Rough figures, taken from calculations and perturbed at random

Calculations on Ge migration by the interstitial mechanism in WSe2 [P63/mmc] (bulk 2H, charge +2) with approximate r2SCAN (remark: r2SCAN's barrier changed by -0.14 eV from the smaller supercell to the larger, so it may not be converged in the cell's size) yield a migration barrier (within the (0 0 1) plane) of 0.82 eV.
With approximate HSE06, we obtain for Zn migration by the interstitial mechanism in HfZrO4 [Pc] (ordered ferroelectric, charge +2) a migration barrier (along [1 0 0]) of 1.78 eV.
Calculations on migration of the Mn interstitial in tetragonal tin monoxide (q = +2, unpaired electrons: 5) with approximate r2SCAN yield a migration barrier (within the (0 0 1) plane) of 0.34 eV.
With approximate r2SCAN, we obtain for vanadium migration by the vacancy mechanism in Au [Fm-3m] (fcc, on Au's site, paired with a vacancy of Au) a migration barrier (in all three dimensions) of 0.71 eV.
Calculations on Be-vacancy-assisted migration of Be-site Zn in wurtzite beryllium oxide (q = -2) with approximate r2SCAN yield a migration barrier (within the (0 0 1) plane) of 2.17 eV.
With approximate HSE06, we obtain for migration of the Cl interstitial in ZnSe (zinc selenide) (q = -1) a migration barrier (in all three dimensions) of 0.8 eV.
Calculations on Be migration by the vacancy mechanism in AlN [P63mc] (wurtzite, on Al's site, paired with a vacancy of Al, charge -4) with approximate r2SCAN (remark: The guest and the vacancy have formal charges of one sign, so they may repel, and be kept together only by the definition) yield a migration barrier (within the (0 0 1) plane) of 1.91 eV.
Calculations on migration of the Hf interstitial in bixbyite yttrium oxide (q = +4) with approximate r2SCAN (remark: r2SCAN's barrier changed by -0.49 eV from the smaller supercell to the larger, so it may not be converged in the cell's size; In r2SCAN a form with the displaced host atom further from the guest, or the host further rearranged, lies up to 0.4 eV below the lowest compact form) yield a migration barrier (in all three dimensions) of 1.85 eV.
Calculations on migration of the Al interstitial in zinc-blende boron arsenide (q = +3) with approximate r2SCAN yield a migration barrier (in all three dimensions) of 2.03 eV.
With approximate r2SCAN, we obtain for O-vacancy-assisted migration of O-site S in MgO (magnesium oxide) (q = 0) a migration barrier (in all three dimensions) of 4.91 eV.
With approximate HSE06, we obtain for migration of the B interstitial in InP (indium phosphide) (q = +1) a migration barrier (in all three dimensions) of 0.95 eV.
Calculations on Si-vacancy-assisted migration of Si-site In in Si (silicon) (q = 0, unpaired electrons: 1) with approximate r2SCAN yield a migration barrier (in all three dimensions) of 2.76 eV.
Calculations on Ru migration by the interstitial mechanism in GaP [F-43m] (zinc-blende, charge 0, unpaired electrons: 2) with approximate HSE06 yield a migration barrier (in all three dimensions) of 0.99 eV.
With approximate r2SCAN, we obtain for migration of the Ni interstitial in hexagonal boron nitride (q = 0) a migration barrier (within the (0 0 1) plane) of 0.19 eV.
Calculations on F migration by the interstitial mechanism in TiO2 [I41/amd] (anatase, charge -1) with approximate r2SCAN yield a migration barrier (in all three dimensions) of 0.16 eV.
Calculations on Ga-vacancy-assisted migration of Ga-site Ca in GaAs (gallium arsenide) (q = -4) with approximate r2SCAN (remark: The guest and the vacancy have formal charges of one sign, so they may repel, and be kept together only by the definition; The r2SCAN search in 216 sites also met a path whose top is at only about 1.9 eV; The lowest form's or the saddle's largest moves, in the smaller cell and then in HSE06, add up to over 0.8 Å, so HSE06's value is less sure) yield a migration barrier (in all three dimensions) of 2.35 eV.
Calculations on As migration by the interstitial mechanism in ZrSiO4 [I41/amd] (zircon-type, charge +3) with approximate r2SCAN yield a migration barrier (along [0 0 1]) of 1.73 eV.
With approximate r2SCAN, we obtain for migration of the Cu interstitial in ordered zinc-blende GeSi (q = 0, unpaired electrons: 1) (remark: At the lowest form or the saddle a carrier is only weakly bound, and spreads over much of the supercell; The lowest form's or the saddle's largest moves, in the smaller cell and then in HSE06, add up to over 0.8 Å, so HSE06's value is less sure) a migration barrier (in all three dimensions) of 0.43 eV.
With approximate r2SCAN, we obtain for migration of the Be interstitial in rutile germanium dioxide (q = +2) a migration barrier (along [0 0 1]) of 0.56 eV.
With approximate r2SCAN, we obtain for W migration by the vacancy mechanism in Al [Fm-3m] (fcc, on Al's site, paired with a vacancy of Al) a migration barrier (in all three dimensions) of 2.58 eV.
With approximate HSE06, we obtain for In migration by the vacancy mechanism in CdTe [F-43m] (zinc-blende, on Cd's site, paired with a vacancy of Cd, charge -1) a migration barrier (in all three dimensions) of 1.05 eV.
With approximate HSE06, we obtain for migration of the Ag interstitial in corundum alumina (q = +1) a migration barrier (within the (0 0 1) plane) of 1.48 eV.
With approximate r2SCAN, we obtain for migration of the Cl interstitial in zinc-blende ZnS (q = -1) a migration barrier (in all three dimensions) of 0.17 eV.
Calculations on Mo migration by the interstitial mechanism in Y3Al5O12 [Ia-3d] (garnet, charge +2, unpaired electrons: 2) with approximate HSE06 yield a migration barrier (in all three dimensions) of 1.65 eV.
With approximate r2SCAN, we obtain for Cu migration by the vacancy mechanism in Ti [P63/mmc] (hcp, on Ti's site, paired with a vacancy of Ti) a migration barrier (within the (0 0 1) plane) of 0.86 eV.
Calculations on migration of the Li interstitial in bixbyite indium oxide (q = +1) with approximate HSE06 yield a migration barrier (in all three dimensions) of 0.7 eV.
Calculations on migration of the Co interstitial in polar orthorhombic hafnium oxide (q = +3) with approximate HSE06 (remark: At the highest saddle the closed shell isn't the lowest electronic state; If the spin changes on the way, to 4 unpaired electrons, the barrier in r2SCAN could be as low as 2.86 eV; If the spin changes on the way, to 4 unpaired electrons, the barrier in HSE06 could be as low as 2.84 eV; If the spin changes on the way, to 2 unpaired electrons, the barrier in r2SCAN in the smaller cell could be as low as 3.11 eV) yield a migration barrier (along [0 0 1]) of 3.63 eV.
Calculations on migration of the Ar interstitial in hexagonal lanthanum oxide (q = 0) with approximate r2SCAN yield a migration barrier (within the (0 0 1) plane) of 0.69 eV.
With approximate r2SCAN, we obtain for migration of the Si interstitial in orthorhombic yttrium fluoride (q = +4) (remark: 1 of the search's elastic bands or relaxations gave no result, which could hide a lower path) a migration barrier (along [0 1 0]) of 2.37 eV.
With approximate r2SCAN, we obtain for He migration by the interstitial mechanism in Cu2O [Pn-3m] (cuprite, charge 0) a migration barrier (in all three dimensions) of 0.26 eV.
With approximate r2SCAN, we obtain for Si-vacancy-assisted migration of Si-site Te in 3C-silicon carbide (q = 0) (remark: r2SCAN's barrier changed by +0.47 eV from the smaller supercell to the larger, so it may not be converged in the cell's size; The program warned of excitonic_instability at the lowest form or on the highest hop, so an electronic state may not be the lowest; At the highest saddle the closed shell isn't the lowest electronic state) a migration barrier (in all three dimensions) of 5.6 eV.
Calculations on Ag-vacancy-assisted migration of Ag-site Au in Ag (silver) with approximate r2SCAN yield a migration barrier (in all three dimensions) of 0.84 eV.